Estimates, from a fitted model

For each compound: ML-estimated formation enthalpy [eV/atom]; ML-estimated average atomic volume [Å³]
NdPo, -1.5 32.9
ClH8N4Pa, -0.61 10.45
PaF₅, -3.9 15.37
Li₈U₃, 0.11 21.8
U₂SiH₄S₁₀, -0.9 21.3
UV₂O₅, -3.0 11.70
Pu₃Rh₂₂, -0.21 15.27
R3m UOCl4, -2.0 26.8
RaHBr, -1.6 27.0
C2/m ThGe2F12, -3.2 14.17
Ag₄NpO₅ (I4/m, tetragonal), -1.3 14.44
PuS₂, -1.9 20.7